None of the values below was calculated or measured; each is a machine-learned estimate of what the named method would yield. Some random noise has been added.

With ML-r2SCAN, the work of separation for rutile-type RuO2(100) coated with Pd(001), with P at 0.45 monolayer coverage at the boundary (remark: not checked against measurements) is 1.47 J/m².
The ML-HSE06 functional places the neutral-pair binding energy (positive when the pair is more stable than its separate neutral parts) for Cl at an interstitial site as a nearest neighbour of substitutional Li on the Ca site in CaF2 at about 2.66 eV.
Going by ML-HSE06, the binding energy (cost of moving the two defects far apart, all species neutral) for a pair of adjacent defects in CdTe comprising the Nb_i defect and a single Te vacancy should be 0.4 eV.
Note on substitutional Mg where Co meets Si(001) (remark: an idealized interface): dopant segregation energy with ML-r2SCAN is -3.6 eV.
The entry for Cu(111)/ZrC(001) (rock salt structure) with 0.75 ML of B between film and substrate (remark: not checked against measurements) records the ML-r2SCAN work of separation after relaxation as about 3.2 J/m2.
The value we adopt for the ML-r2SCAN segregation energy (best interface site versus semiconductor bulk, negative values favour pile-up) of the Se_Ge substitutional defect at the interface of TaSi2 (CrSi2 type) on Ge(110) (remark: an idealized interface) is -2.38 eV.
Applied to the Mn_Ge substitutional defect directly beside one vanadium atom in an interstitial position in SiGe, ordered as zinc blende (the real alloy is random), ML-HSE06 gives the binding energy (energy released when two neutral defects form a neutral pair) as 2.73 eV.
Modelling a pair of adjacent defects in Si (Fd-3m) comprising the Pt interstitial and a substitutional Mg atom with ML-HSE06, one finds that the pair binding energy (energy of the isolated neutral defects minus that of the neutral pair) is about 3.27 eV.
With exchange and correlation described by ML-r2SCAN, the relaxed work of separation (cost per unit area of detaching the film, with the impurity on the more favourable face) for the Pd(111)/ZrO2(101) (tetragonal zirconia structure) interface with 1.1e15 S atoms per square centimetre (remark: not checked against measurements) is about 0.2 J/m².
Property: relaxed separation work (lower of the values for leaving the impurity on the film or on the substrate); system: Ir(111)/K2NiF4-type Sr2TiO4(001) with N at 8.0 atoms per nm² between film and substrate (remark: this method failed a lab check: a work of adhesion's change between two substrates); ML-r2SCAN+rVV10 value: about 1.0 J/m².
Entry for the interface between Pt(001) and SrF2(111) (fluorite structure) containing 13.0 B atoms per square nanometre (remark: this method failed a lab check: a work of adhesion's change between two substrates): ML-r2SCAN+rVV10 relaxed work of separation (cost per unit area of detaching the film, with the impurity on the more favourable face) = 0.7 J/m2.
We report the ML-HSE06 defect-pair binding energy (all species neutral, positive for attraction) for an extra Ta atom between lattice sites immediately neighbouring H at an interstitial site in SiGe as about 1.3 eV.
When the S interstitial in the interfacial region of AuCu/Ge(001) (remark: an idealized interface) is treated with ML-r2SCAN, the solute segregation energy (energy with the dopant at its preferred interface site less that with it in the semiconductor) is -2.0 eV.
ML-HSE06 sequential binding energy (energy with which the preformed neutral cluster holds one further neutral interstitial) for an interstitial Cl atom added to a vacant site bordered by two Be in substitutional positions in silicon: 4.69 eV.
Turning to a single S3V defect in silicon (remark: all defects neutral), the ML-HSE06 overall binding energy amounts to about 8.4 eV.
Going by ML-HSE06, the binding energy (separated minus paired, all defects neutral) for a defect pair in monolayer MoS2 with an added Pd atom on top of the layer next to the Cl adatom should be 2.7 eV.
